Machine-learning estimates, not calculations

VRh3(110) [Pm-3m] covered by YGa2(0001) [P6/mmm] by surrogate r²SCAN+rVV10 → work per unit area to separate the interface into two free surfaces 4.11 J/m^2
Si2CN4(100) [Aea2] covered by LiPd(0001) [P-6m2] by surrogate r²SCAN+rVV10 (remark: this method failed a lab check: work of separation) → work per unit area to separate the interface into two free surfaces 1.87 J/m^2
LiGa(111) [Fd-3m] covered by SmRh(111) [Pm-3m] by surrogate r²SCAN+rVV10 → work per unit area to separate the interface into two free surfaces 2.13 J/m^2
BiCuS2(001) [Pnma] covered by CuSe2(001) [Pnnm] by surrogate r²SCAN+rVV10 (remark: this method failed a lab check: work of separation) → work per unit area to separate the interface into two free surfaces 0.63 J/m^2
CaPtO3(010) [Cmcm] covered by CaCrO4(100) [I4_1/amd] by surrogate r²SCAN+rVV10 → work per unit area to separate the interface into two free surfaces 1.16 J/m^2
InTaO4(110) [P2/c] covered by HfB2(10-11) [P6/mmm] by surrogate r²SCAN+rVV10 (remark: this method failed a lab check: work of separation) → work per unit area to separate the interface into two free surfaces 2.14 J/m^2